# Estimates from a network trained on simulations for possibly hypothetical materials

When TbNi4Al8 [I4/mmm] is calculated with ML-r2SCAN (remark: 4f levels left out), the predicted band gap is 0.00 eV.
We ran ML-r2SCAN on LuO2Pt [I4mm] and found that its predicted band gap is 0.00 eV.
We ran ML-r2SCAN on Y2PtNi [P21/m] and found that its predicted band gap is 0.00 eV.
When Sr6Zn4Cu7Te3As11 [P1] is calculated with ML-r2SCAN, the predicted band gap is 0.00 eV.
We ran ML-r²SCAN+rVV10 on Br4Cl2Cs2Hf [I4/mmm] and found that its predicted band gap is 3.67 eV.
We ran ML-r2SCAN on CrSb12Sc4 [Im-3m] and found that its predicted band gap is 0.00 eV.
When Sr2Al2SiO7 [P21] is calculated with ML-r²SCAN+rVV10, the predicted band gap is 4.98 eV.
We ran ML-r²SCAN+rVV10 on AlNaP2S6 [Fdd2] and found that its predicted band gap is 3.17 eV.
When BTaO3 [Pc] is calculated with ML-r2SCAN, the predicted band gap is 0.59 eV.
We ran ML-r2SCAN on In2RhSi [P6_3/mmc] and found that its predicted band gap is 0.00 eV.
We ran ML-r2SCAN on Au6C2InMgTi4 [R3] and found that its predicted band gap is 0.00 eV.
When Cl6Cs2KYb [Fm-3m] is calculated with ML-r²SCAN+rVV10, the predicted band gap is 0.68 eV.
When AgAlBeS7Si2 [P-1] is calculated with ML-r2SCAN, the predicted band gap is 2.93 eV.
We ran ML-r2SCAN on InN2Ti4 [Cmcm] and found that its predicted band gap is 0.00 eV.
We ran ML-r²SCAN+rVV10 on Br8CdK3Na3 [R-3m] and found that its predicted band gap is 4.00 eV.
When BaPdSr [R3m] is calculated with ML-r2SCAN, the predicted band gap is 0.00 eV.